Estimated by a model fitted to DFT

Fm-3m Cu(110) on P-31c Ti6O(10-10)
functional: surrogate r2SCAN+rVV10
work of separation: 4.35 J/m²

Pm-3m TiRu(100) on Pnnm FeAs2(101)
functional: surrogate r2SCAN+rVV10
remark: this method failed a lab check: work of separation
work of separation: 4 J/m²